Surrogate-model predictions

Formula  Theory  Work of separation [J m⁻²]
Sb<sub>2</sub>TeSe<sub>2</sub>(0001) (R3m)/Cu<sub>2</sub>ZnSiS<sub>4</sub>(010) (Pmn2<sub>1</sub>) interface  ML-predicted r2SCAN+rVV10  0.3
ScAl<sub>3</sub>(111) (Pm-3m)/NiB(010) (Cmcm) interface  ML-predicted r2SCAN+rVV10  2.99